Surrogate-model predictions

Compound	Symmetry	Case	Functional	Remark	Result
β-Si3N4	-	Mg on Si's site next to Sn on Si's site	ML-HSE06	-	binding energy when E_F lies at the valence band's top 0.39 eV
zinc-blende InP	-	interstitial Sc with charge +3	ML-HSE06	-	migration barrier 1.7 eV
YOF	R-3m	migration of interstitial Sb, rhombohedral, charge -1	surrogate r2SCAN	-	hopping barrier for long-range diffusion 1.17 eV
diamond (C)	-	substitutional O on the C site adjacent to the N_i defect	surrogate HSE06	shallow levels aren't counted	0/-1 level, VBM-referenced 3.89 eV
4H-SiC	-	substitutional Ge on the Si sublattice beside Ag replacing a Si atom	ML-HSE06	shallow levels aren't counted	transition level below conduction band (-2/-3) 0.69 eV
zinc-blende BAs	-	La_B-H_i complex	ML-HSE06	-	binding energy (positive if they attract) (La_B(0) + H_i(-1) → La_B–H_i(-1)) 0.38 eV
A-La2O3	-	complex of a single F atom replacing O and the Fe_i defect at nearest-neighbour separation	surrogate HSE06	shallow levels aren't counted	+4/+3 ionization level above the VBM 1.48 eV
SiGe, ordered as zinc blende (the real alloy is random)	-	Li_Ge-P_Ge complex	ML-estimated HSE06	-	binding energy of the neutral pair 1.67 eV
rutile SnO2	-	C on O's site next to Ta on Sn's site	ML-predicted HSE06	shallow levels aren't counted	ε(+3/0) above the valence band maximum 2.14 eV
corundum (Al2O3)	-	complex of a Be_Al substitution and Cl on the O site	ML-predicted HSE06	shallow levels aren't counted	transition level above valence band (+2/+1) 0.79 eV
c-BN	-	V_N vacancy next to an extra, interstitial Fe atom	estimated HSE06	-	energy gain upon v_N(-1) + Fe_i(0) → v_N–Fe_i(-1) 4.06 eV
crystalline InGaZnO4, with Ga and Zn ordered in rows	-	Be at a site normally held by In and Sn on the In sublattice on neighbouring sites	surrogate HSE06	-	neutral binding energy 2.57 eV